The (0001) surface of Sc$_6$TeO$_{12}$ (R$\bar{3}$) was studied in ML-r²SCAN, where its ionization potential equals 7.04 eV. Within ML-r²SCAN, the (1 1 0) surface of Ag$_3$AsO$_4$ (P$\bar{4}$3n) is found to have an ionization potential of 5.94 eV. The (0 1 0) surface of MgNb$_2$O$_6$ (Pbca) was studied in ML-r2SCAN+rVV10, where its ionization potential equals 7.75 eV. Within ML-r2SCAN+rVV10, the (2 1 $\bar{2}$) surface of PuP$_7$ (P2$_1$/c) is found to have an ionization potential of 4.82 eV. Within ML-r2SCAN+rVV10, the (1 0 0) surface of LiMnO$_3$·H$_2$O (P2$_1$/m) is found to have an ionization potential of 5.86 eV. Within ML-r2SCAN+rVV10, the (1 0 2) surface of HgZn$_2$FeTe$_4$ (I$\bar{4}$2m) is found to have an ionization potential of 5.00 eV. Within ML-r²SCAN, the (10-1) surface of Tl2Cd2TeO6 (C2/m) is found to have an ionization potential of 5.29 eV. The (0 0 1) surface of Ca$_3$SrSb$_2$O$_9$ (P$\bar{1}$) was studied in ML-r²SCAN, where its ionization potential equals 4.76 eV. The (10$\bar{1}$0) surface of CuVO$_2$ (P6$_3$/mmc) was studied in ML-r2SCAN+U, where its ionization potential equals 4.68 eV. Within ML-r²SCAN, the (10$\bar{1}$2) surface of Eu(OH)Cl (P6$_3$mc) is found to have an ionization potential of 2.47 eV. The (1 0 0) surface of HgAl$_2$SiAs$_4$ (Pmn2$_1$) was studied in ML-r²SCAN, where its ionization potential equals 5.43 eV. Within ML-r2SCAN+rVV10, the (1 1 3) surface of Ag$_2$NiMnO$_4$ (P2/m) is found to have an ionization potential of 5.29 eV. The (1 1 0) surface of ordered Na$_{0.5}$Cs$_{1.5}$Te (C2/m) was studied in ML-r2SCAN+rVV10, where its ionization potential equals 3.33 eV. Within ML-r2SCAN+D4, the (1 0 0) surface of Nd$_3$N$_2$SBr (Pnma) (remark: 4f levels left out) is found to have an ionization potential of 4.64 eV. Within ML-r²SCAN, the (1 0 $\bar{2}$) surface of CaH$_4$P$_2$O$_8$ (P$\bar{1}$) is found to have an ionization potential of 7.60 eV. The (1-21) surface of Li6Be3(BO3)4 (P-1) was studied in ML-r²SCAN, where its ionization potential equals 5.82 eV. Within ML-r²SCAN, the (130) surface of CdBeO2 (Pca21) is found to have an ionization potential of 5.88 eV. The (100) surface of Ca24Mg7ZnO32 (Fmmm) was studied in ML-r²SCAN, where its ionization potential equals 4.14 eV. Within ML-r2SCAN+rVV10, the (3 1 $\bar{2}$) surface of Sr$_2$V$_3$O$_{10}$ (C2/m) is found to have an ionization potential of 6.95 eV. The (11$\bar{2}$0) surface of (SeOF$_3$)(BF$_4$) (R3m) was studied in ML-r2SCAN+rVV10, where its ionization potential equals 9.85 eV. The (0001) surface of BSb (P63mc) was studied in ML-r²SCAN, where its ionization potential equals 4.70 eV. Within ML-r²SCAN, the (3 0 $\bar{1}$) surface of Y$_{12}$Bi$_3$RbO$_{28}$ (C2/m) is found to have an ionization potential of 5.47 eV. Within ML-r2SCAN+U, the (1 1 $\bar{2}$) surface of cobaltkieserite (CoSO$_4$·H$_2$O) is found to have an ionization potential of 6.98 eV. The (1 0 $\bar{1}$) surface of ordered LiAl$_2$Nb$_{0.75}$Ta$_{0.25}$P$_4$ (P2$_1$) was studied in ML-r²SCAN, where its ionization potential equals 5.12 eV. Within ML-r²SCAN, the (2 1 $\bar{1}$) surface of ordered Hf$_{0.75}$Ti$_{0.25}$O$_2$ (P$\bar{1}$) is found to have an ionization potential of 7.01 eV. The (102) surface of BeIn2GeN4 (I-42m) was studied in ML-r²SCAN, where its ionization potential equals 5.28 eV. Within ML-r2SCAN+rVV10, the (1 1 1) surface of Ba$_2$HfTe$_4$ (Pbam) is found to have an ionization potential of 4.20 eV. The (1 0 0) surface of Ca$_2$Al$_2$HfO$_7$ (P2$_1$) was studied in ML-r2SCAN+rVV10, where its ionization potential equals 4.81 eV. Within ML-r²SCAN, the (1 1 1) surface of Sr$_3$VSb$_3$ (P2$_1$/c) is found to have an ionization potential of 3.22 eV. The (1 1 0) surface of AgMg$_2$ScS$_4$ (Pmn2$_1$) was studied in ML-r2SCAN+rVV10, where its ionization potential equals 6.32 eV. The (100) surface of WTeS (Pnnm) was studied in ML-r2SCAN+rVV10, where its ionization potential equals 5.08 eV. Within ML-r2SCAN+U, the (0 1 0) surface of BaAl$_2$VO$_6$ (Cmc2$_1$) is found to have an ionization potential of 3.61 eV.